Predictions of a model fitted to DFT for known or invented materials (not first-principles results):

1. PaAl<sub>4</sub>CoC<sub>5</sub>N in P-4m2, #115: ML-DFT-r2SCAN estimated band gap E<sub>g</sub> 0.00 eV
2. C7H9BrNiN in C2/c: ML-r2SCAN+rVV10 hole eff. mass 12.4 m_0
3. Pn-3m Cu2O(110) on Pm-3m Ti3AlC(100), fit 3: ML-r2SCAN+rVV10 (remark: this method failed a lab check) work of separation W<sub>sep</sub> 3.71 J/m^2
4. VSbO<sub>2</sub> in C2/m, #12, (130) facet: ML-DFT-r2SCAN work function 3.99 eV
5. TeO<sub>3</sub> in P2<sub>1</sub>/c, #14: ML-DFT-HSE06 ε<sub>∞</sub> 3.88
6. CsTa3Ge6Hf12 in P-62m: ML-DFT-r2SCAN compression modulus 80 GPa
7. Hf<sub>3</sub>Ga–amorphous Al<sub>2</sub>O<sub>3</sub> interface, interfacial oxygen 7 nm⁻²: ML-DFT-r2SCAN (remark: a learned potential made the glass; this method failed a lab check) metal gate effective work function 3.63 eV
8. In<sub>7</sub>GaP<sub>8</sub> in I-42m, #121: ML-DFT-HSE06 ε<sub>∞</sub> 9.1
9. VIr on SiGe(001): ML-r2SCAN with HSE06 band edges (remark: this method failed a lab check) Schottky barrier height for electrons 0.71 eV
10. amorphous HfZrTaO<sub>x</sub> (Hf:Zr:Ta = 49:26:25): ML-r2SCAN+rVV10 (remark: a learned potential made the glass) formation energy -3.53 eV/atom
11. SrCa<sub>2</sub>P<sub>2</sub> in P-3m1, #164, substitutional La on the Sr site: ML-r2SCAN+rVV10 with HSE06 band edges (remark: further charges may be stable) (+1/0) defect level above the top of the valence band 2.23 eV
12. YMnGe3 in P63/mmc, neutral Ge vacancy, Ge-rich: ML-DFT-r2SCAN E<sub>f</sub> 0.32 eV
13. LuCuB<sub>5</sub>O<sub>10</sub> in Cm, #8: ML-DFT-r2SCAN average LTC at 300 K excluding isotope scattering, from r2SCAN Boltzmann transport calculations 3.6 W m⁻¹ K⁻¹
14. In<sub>0.9375</sub>Ga<sub>0.0625</sub>As<sub>0.8125</sub>Sb<sub>0.1875</sub>/In<sub>0.6875</sub>Al<sub>0.1875</sub>Ga<sub>0.125</sub>As heterojunction (substrate: GaSb(001)): ML-HSE06 + spin-orbit coupling (remark: this method failed a lab check) conduction band discontinuity ΔE<sub>c</sub> (positive if higher in In<sub>0.6875</sub>Al<sub>0.1875</sub>Ga<sub>0.125</sub>As) 0.20 eV
15. Cs2Cd4ZnSnSe8 in C2/c: ML-DFT-HSE06 estimated band gap E<sub>g</sub> 1.94 eV
16. PdTeO<sub>4</sub> in P2/m, #10: ML-r2SCAN+rVV10 (remark: without LO-TO splitting) top zone-centre optical mode 693 1/cm